At the ML-r2SCAN+rVV10 level, scandium dissolved at low concentration in C in P63/mmc shows an impurity solution energy relative to its pure element of 5.05 eV.

According to ML-r2SCAN+rVV10, La2GeTe4 in C2/m has a conduction-band effective mass of 0.42 m_e.

At the ML-DFT (r2SCAN) level, amorphous Al64Ta36 oxide (remark: a learned potential made the glass) shows a low-frequency dielectric constant of 11.6.

At the ML-DFT (r2SCAN) level, a (001)-oriented surface of AuRhFe2 in P4/mmm shows a DFT-r2SCAN adsorption energy of atomic fluorine of -0.70 eV.